Estimated by a model fitted to DFT

The nearest-neighbour configuration of a vacancy left by a missing S atom and substitutional Li on the W site in bulk 2H-WS2 was studied in ML-estimated HSE06 (remark: shallow levels aren't counted), where its -2/-3 level below the conduction band minimum equals 0.14 eV.

Within ML-HSE06, the nearest-neighbour pair of La occupying one Sn site and an extra Ni atom between lattice sites in rutile SnO2 (remark: shallow levels aren't counted) is found to have a +1/0 transition level relative to the CBM (downward) of 0.44 eV.

Within ML-predicted HSE06, a complex of a Mg_La substitution and a Cl atom at an interstitial site in rhombohedral LaAlO3 (remark: shallow levels aren't counted) is found to have an energy of the +3/+2 transition below the conduction band bottom of 5.24 eV.

Within estimated HSE06, the 1NN complex of substitutional B on the C site with Te on the C sublattice in cubic diamond (C) (remark: shallow levels aren't counted) is found to have a transition level below conduction band (+1/0) of 1.21 eV.

Within estimated HSE06, Sn occupying one Ge site immediately neighbouring a vacancy left by a missing Si atom in SiGe, ordered as zinc blende (the real alloy is random) (remark: shallow levels aren't counted) is found to have a transition level below conduction band (0/-1) of 0.66 eV.

Within estimated HSE06, a nearest-neighbor pair of an extra, interstitial N atom and a missing Hf atom in monoclinic HfO2 (P21/c) (remark: shallow levels aren't counted) is found to have a transition level below conduction band (+1/-1) of 3.74 eV.

The Te_O-Zr_In complex in crystalline InGaZnO4, with Ga and Zn ordered in rows was studied in ML-estimated HSE06 (remark: shallow levels aren't counted), where its transition level below conduction band (+3/+1) equals 2.09 eV.

A complex of vanadium replacing C and a vacant C site in 4H-silicon carbide was studied in ML-predicted DFT-HSE06 (remark: shallow levels aren't counted), where its E$_c$ − ε(0/-1) equals 0.93 eV.

Within ML-HSE06, chlorine on the oxygen site beside substitutional arsenic on the oxygen sublattice in wurtzite ZnO (P63mc) (remark: shallow levels aren't counted) is found to have an energy of the +1/0 transition below the conduction band bottom of 1.27 eV.

Within surrogate HSE06, a nearest-neighbor pair of interstitial C and substitutional Li on the Ga sublattice in β-Ga2O3 (C2/m) (remark: shallow levels aren't counted) is found to have a +1/0 level below the conduction band minimum of 2.81 eV.

Within ML-HSE06, Sn on In's site next to interstitial N in CuAu-I ordered InGaAs2 (an ordered alloy) (remark: shallow levels aren't counted) is found to have a charge transition level (+1/0) below the conduction band minimum of 0.55 eV.

A complex of Nb on the Si sublattice and substitutional Si on the N site at nearest-neighbour separation in β-Si3N4 was studied in ML-predicted HSE06 (remark: shallow levels aren't counted), where its E_C − ε(+4/+3) equals 5.4 eV.